Machine-learning estimates for possibly hypothetical materials (not first-principles results):

At the ML-r²SCAN level, Ga1 Te3 Y1 in Cmc2₁, #36 shows a bulk modulus of 18.8 GPa.